These calculated values have been blurred a little, so none is exact

| Formula | Symmetry | Case | Method | Remark | Result |
|---|---|---|---|---|---|
| C | Fd-3m | one Si atom in place of a host C atom next to one Ge atom in place of a host C atom | approximate HSE06 | - | binding energy (positive if they attract) (Ge_C(0) + Si_C(0) → Ge_C–Si_C(0)) -2.96 eV |
| hexagonal La2O3 | P-3m1 | Y on La's site next to a vacancy of O | approximate HSE06 | - | complex binding energy, Y_La(0) + v_O(0) → Y_La–v_O(0) 0.28 eV |
| TaN | - | B atom at an interstitial site, WC-type | approximate r2SCAN | - | energy barrier for diffusion (excluding formation) (within the (0 0 1) plane) 0.8 eV |
| diamond cubic Si | Fd-3m | interstitial Co next to one Zn atom in place of a host Si atom | approximate HSE06 | - | complex binding energy for total charge +1 0.77 eV |
| baddeleyite-type HfO2 | - | W atom occupying a Hf site next to Y replacing a Hf atom | approximate HSE06 | the host may rearrange around Y_Hf(+1) | binding energy for E_F pinned at the host's own trapped hole's level -0.02 eV |
| SnO | - | interstitial Zr in the +2 charge state, tetragonal | approximate r2SCAN | In r2SCAN a form with the displaced host atom further from the guest, or the host further rearranged, lies up to 0.6 eV below the lowest compact form; The lowest form's or the saddle's largest moves, in the smaller cell and then in HSE06, add up to over 0.8 Å, so HSE06's value is less sure | migration energy (within the (0 0 1) plane) 1.96 eV |
| c-In2O3 | - | C atom occupying an O site paired with Hf on the In site | approximate HSE06 | C_O–Hf_In(+2) has rearranged away from the named sites | defect-pair binding energy for C_O(+2) + Hf_In(+1) + e⁻ → C_O–Hf_In(+2) -0.66 eV |
| germanium | - | In substituting for Ge next to a vacancy on the Ge site | approximate HSE06 | - | energy lowering upon pairing, In_Ge(-1) + v_Ge(0) → In_Ge–v_Ge(-1) 1.68 eV |
| 4H-SiC | - | Cl on C's site next to a vacancy of C | approximate HSE06 | Cl_C–v_C(-1) has rearranged away from the named sites | binding energy (positive if they attract) (Fermi level at the conduction band's bottom) 2.41 eV |
| alpha-quartz SiO2 | P3221 | C on the O site paired with a Cu_i interstitial | approximate HSE06 | the host may rearrange around C_O–Cu_i(-3); C_O–Cu_i(-3) may not be converged | energy of the -1/-3 transition above the valence band top 7.4 eV |
| cubic Y2O3 | Ia-3 | N on the O site paired with a missing Y atom | approximate HSE06 | - | +4/+2 level, VBM-referenced 1.22 eV |
| α-Al2O3 | - | magnesium in place of one aluminum atom paired with a nitrogen atom occupying an oxygen site | approximate HSE06 | Mg_Al–N_O(-2) is lower with its parts further apart | binding energy with the Fermi level at the conduction band's bottom -1.2 eV |
| bulk 2H-WS2 | - | C substituting for S adjacent to C substituting for S | approximate HSE06 | - | pair binding energy at total charge 0 1.02 eV |
| Hf0.5Zr0.5O2 in hafnia's polar orthorhombic form, with Hf and Zr in alternate (001) planes | - | lanthanum at a zirconium site paired with substitutional tantalum on the hafnium sublattice | approximate HSE06 | - | binding energy at E_F = mid-gap 0.55 eV |
| monoclinic Ga2O3 | - | Ca substituting for Ga and a vacancy left by a missing Ga atom on neighbouring sites | approximate HSE06 | Ca_Ga–v_Ga can rearrange into a lower defect; v_Ga can rearrange into a lower defect | stabilization energy of the pair in Ca_Ga(-1) + v_Ga(0) → Ca_Ga–v_Ga(-1) 0.86 eV |
| tetragonal SrTiO3 | - | Sc on Ti's site next to a vacancy of Sr | approximate HSE06 | sensitive to the host's soft mode; the perfect host can distort, which the reference lacks; the host may rearrange around Sc_Ti–v_Sr(0); the host may rearrange around v_Sr(0) | binding energy with pair and constituents neutral 0.3 eV |